Estimates, from a fitted model

% CsAgMnS2 (space group I4/mmm): ML-estimated unit-cell parameter c = 9.93 Å
Chapter 3 focuses on K2SnF6 (P-3m1), with an ML-estimated lattice parameter c of 0.4383 nm.